These notes report only estimates from a machine-learned model of what the named methods would give, not calculations or measurements. Some random noise has been added.

The binding energy of the added interstitial that ML-HSE06 assigns to a single zinc interstitial bound to a dopant-vacancy complex of composition N4V in diamond-cubic germanium (No. 227) (remark: all defects neutral) is 2.3 eV.
At the ML-HSE06 level, the binding energy of the complex for neutral defects (positive if bound) for N on O's site next to interstitial Li in ZrSiO4 (I41/amd) is 4.2 eV.
Next is the Ag_{Hf}–V_{Hf} complex in HfO2 (Pca21), where ML-HSE06 puts the pairing energy (positive = bound) for neutral defects at 0.9 eV.
The table lists the ML-HSE06 pairing energy for neutral defects (positive = bound) for a Mn_{Ge}-B_{Ge} pair in zinc-blende Si0.5Ge0.5 (modeled as an ordered alloy) as 0.44 eV.
The interfacial dopant segregation energy obtained with ML-r²SCAN for selenium on the Si sublattice in the interfacial region of Pd2As (relaxed from COD 9012381)/Si(001) (remark: an idealized interface) is -1.49 eV.
The work of separation that ML-r²SCAN assigns to LaPO4(010) coated with W(110), with chlorine at an areal density of 7.0 nm^-2 at the boundary (remark: not checked against measurements) is about 0.1 J/m2.
The ML-r2SCAN+rVV10 prediction for the relaxed work of separation of the Cu(001)/HfSiO4(101) interface with nitrogen at 9.4 atoms per nm² (remark: this method failed a lab check: a work of adhesion's change between two substrates) is about 0.5 J/m2.
The ML-r²SCAN result for the segregation energy (final minus initial energy as the dopant leaves the semiconductor interior for the best interface site) of an extra chromium atom between lattice sites at the Ge(001) face beneath a layer of Ag3Sn (remark: an idealized interface) is about -1.3 eV.
As for the Mo–Ag complex (Mo_{B}–Ag_{i}) in hexagonal boron nitride, the binding energy of the complex (isolated defects minus complex) for neutral defects with ML-HSE06 comes out at about 1.8 eV.
Property: trapping energy (energy released when the neutral cluster binds one more neutral interstitial); system: the Zn4V cluster in diamond-cubic Ge (Fd-3m) with a single molybdenum interstitial attached; ML-HSE06 value: 2.5 eV.
Using ML-HSE06, we find that the pairing energy (energy released on pairing) for neutral pair from neutral constituents for a pair made of Ca-site Sn and Ca-site vanadium in cubic CaF2 is about 1.42 eV.
For zinc at an interstitial site at the interface of SiGe(001) with an overlayer of a-HfO1.22N0.52 (remark: an idealized interface; a learned potential made the glass), the ML-r²SCAN segregation energy (minimum dopant energy over interface sites minus its energy within the semiconductor) is -1.0 eV.
ML-r²SCAN work of separation after relaxation for a film of Rh(111) on IrO2(101) with an amount of hydrogen equivalent to 0.47 ML at the interface (remark: not checked against measurements): about 1.67 J/m2.
In this work, the dopant segregation energy (positive if the dopant prefers the semiconductor interior to every interface site) for ErSb on Si(110) with one magnesium atom in place of a host Si atom at the interface (remark: an idealized interface) at the ML-r²SCAN level is -2.4 eV.
Modelling N-terminated Ti3AlN(001) covered first with aluminum impurities at 5.9e14 cm⁻² and then with Ba(110) (remark: not checked against measurements) with ML-r²SCAN, one finds that the work of adhesion (energy per area to part the interface into relaxed surfaces, leaving the impurity where the energy is lower) is 1.8 J/m2.
What does ML-HSE06 give for the defect-pair binding energy (all species neutral, positive for attraction) of one boron atom adsorbed on the sheet captured by the W vacancy in 1L WS2? about 4.2 eV.
This section concerns the Nb_Si–As_Si pair in Si-I, whose binding energy for neutral pair from neutral constituents (energy cost of separating the pair) in ML-HSE06 is about 1.2 eV.
